Learned estimates of DFT results for materials that may not exist (not calculations):

According to ML-DFT (r2SCAN), a single Y ↔ Sc site swap in Cu₂Sc₂Y₃ (Cmmm) (charge: 0) has an antisite pair formation energy (nearby sites) of 0.21 eV.
At the ML-DFT (r2SCAN) level, a single Zn ↔ Mn site swap in InMnZn₂ (I4mm) (charge: 0) shows an antisite pair formation energy (nearby sites) of 0.17 eV.
At the ML-r2SCAN+rVV10 level, a single Ag ↔ Mg site swap in AgCo₂Mg₂MnTe₇ (P3̄m1) (charge: 0) shows an antisite pair formation energy (nearby sites) of 0.08 eV.
At the ML-DFT (r2SCAN) level, a single B ↔ Zn site swap in ZnB₂O₄ (zinc metaborate) (R3̄) (charge: 0) shows an antisite pair formation energy (nearby sites) of 2.98 eV.
According to ML-DFT (r2SCAN), a single Ga ↔ Mo site swap in GaMo₄Sb₈ (F4̄3m) (charge: 0) has an antisite pair formation energy (nearby sites) of 2.43 eV.
At the ML-DFT (r2SCAN) level, a single Fe ↔ Rh site swap in FeRh₃ (Pm3̄m) (charge: 0) shows an antisite pair formation energy (nearby sites) of 0.28 eV.
According to ML-DFT (r2SCAN), a single Y ↔ Rh site swap in AuRhY₂ (P4/mmm) (charge: 0) has an antisite pair formation energy (nearby sites) of 2.97 eV.
At the ML-DFT (r2SCAN) level, a single Pt ↔ Fe site swap in CoFe₄Ir₄Pt₆Rh (I4/mmm) (charge: 0) shows an antisite pair formation energy (nearby sites) of 0.14 eV.
At the ML-DFT (r2SCAN) level, a single Zr ↔ Sn site swap in Sn₂Zr (I4/mcm) (charge: 0) shows an antisite pair formation energy (nearby sites) of 2.64 eV.
According to ML-DFT (r2SCAN), a single Ca ↔ Si site swap in CaP₂Si (I4̄2d) (charge: 0) has an antisite pair formation energy (nearby sites) of 3.34 eV.
At the ML-DFT (r2SCAN) level, Al and Cs on each other's sites in CsAl7O2N6 (I-4m2) (charge: 0) shows an antisite pair formation energy (nearby sites) of 7.07 eV.
At the ML-DFT (r2SCAN) level, a single Ir ↔ Ca site swap in Ca₄IrO₆ (R3̄c) (charge: 0) shows an antisite pair formation energy (nearby sites) of 2.52 eV.